Surrogate-model predictions

Ni₃N(112̄1) covered by ErMg(110) was studied in surrogate r2SCAN+rVV10, where its work of separation W_sep equals 3.83 J/m². Within surrogate r2SCAN+rVV10, Ga(010) in contact with Nb₂C(0001) (remark: this method has passed no lab check, and failed one on pairs that react) is found to have a work of separation W_sep of 3.81 J/m². Within surrogate r2SCAN+rVV10, TiNiSn(110) covered by KZnF₃(100) is found to have a work of separation W_sep of 1.41 J/m². HfMo₂(110) covered by Zn(0001) was studied in surrogate r2SCAN+rVV10, where its work of separation W_sep equals 3.35 J/m². Within surrogate r2SCAN+rVV10, NbB₂(112̄0) covered by HoS(100) is found to have a work of separation W_sep of 2.05 J/m². Si(110) covered by BiI₃(011̄2) was studied in surrogate r2SCAN+rVV10, where its work of separation W_sep equals 1.12 J/m². BaPbO₃(001) covered by Zr(0001) was studied in surrogate r2SCAN+rVV10 (remark: this method failed a lab check: work of separation), where its work of separation W_sep equals 5.7 J/m². Within surrogate r2SCAN+rVV10, In₂Ge₂O₇(010) covered by CuGaS₂(101) is found to have a work of separation W_sep of 0.8 J/m². GaP(110) covered by MgSe₂(110) was studied in surrogate r2SCAN+rVV10, where its work of separation W_sep equals 0.74 J/m². ZrGe₂(021) covered by Zr₅Al₃C(101̄0) was studied in surrogate r2SCAN+rVV10, where its work of separation W_sep equals 2.86 J/m². NdHg(111) covered by NbSi₂(0001) was studied in surrogate r2SCAN+rVV10, where its work of separation W_sep equals 2.49 J/m². Within surrogate r2SCAN+rVV10, LaNbO₄(221̄) covered by tetragonal MoO₂(100) (remark: this method failed a lab check: work of separation) is found to have a work of separation W_sep of 1.4 J/m². BaMoO₃(100) covered by Nb(110) was studied in surrogate r2SCAN+rVV10, where its work of separation W_sep equals 3.54 J/m². Sr₄As₂O(001) covered by VB(010) was studied in surrogate r2SCAN+rVV10 (remark: this method failed a lab check: work of separation), where its work of separation W_sep equals 1.35 J/m². Within surrogate r2SCAN+rVV10, Fm-3m Pt(111) on Pm-3m Ti3AlN(100) is found to have a work of separation W_sep of 5.08 J/m². HfH₂(101) covered by Ag(111) was studied in surrogate r2SCAN+rVV10, where its work of separation W_sep equals 1.88 J/m².